Output of a DFT surrogate (not simulated directly)

Calculations on Cl replacing S (ClS) in rhombohedral Ge$_3$Ir$_2$S$_3$ (R$\bar{3}$, rhombohedral) with ML-HSE (remark: further charges may be stable) yield a transition level ε(0/−) measured from the VBM of 1.20 eV.
With ML-HSE, we obtain for triclinic As$_4$NiSe$_8$Tl$_2$(21$\bar{3}$) (P$\bar{1}$, triclinic) (from the bulk band edges) an IP of 5.59 eV.
Calculations on Co3Au on amorphous SiO2 with ML-r²SCAN (remark: a learned potential made the glass) yield an unrelaxed work of separation of 0.27 J m⁻².
Calculations on hexagonal AsNb$_3$Te$_3$ (P6$_3$/m, hexagonal) with ML-r²SCAN+rVV10 yield a predicted energy band gap of 0.00 eV.